All values below are estimates from a machine-learned model of what the named method would give, not calculations or measurements. Some random noise has been added.

Method: estimated HSE06; property: pair binding energy (energy of the isolated neutral defects minus that of the neutral pair); structure: SiGe containing interstitial B and the Co_i defect as nearest neighbours; value: 1.78 eV.
Density functional theory with estimated HSE06 puts the total complex binding energy (summed formation energies of the neutral constituents minus that of the neutral cluster) for a vacant site bordered by one Bi and three Al in substitutional positions in Si (Fd-3m) at about 4.97 eV.
The predicted pair binding energy (energy of the isolated neutral defects minus that of the neutral pair) for the first-neighbour pair formed by a single Hf atom replacing Ge and substitutional C on the Ge site in SiGe, using estimated HSE06, is 0.5 eV.
Here the pair binding energy (energy of the isolated neutral defects minus that of the neutral pair) for the N-on-Si substitution immediately neighbouring substitutional F on the Si site in SiGe, ordered as zinc blende (the real alloy is random) is given by estimated HSE06 as about 0.9 eV.
Estimated HSE06 puts the total binding energy (neutral cluster relative to all its separate neutral parts, positive if bound) for the AsSiV cluster in Ge at 1.3 eV.
Note on a single Cu interstitial in the first coordination shell of one Mn atom in place of a host Ge atom in germanium: pairing energy (isolated neutral defects minus neutral pair, positive if bound) with estimated HSE06 is 1.31 eV.
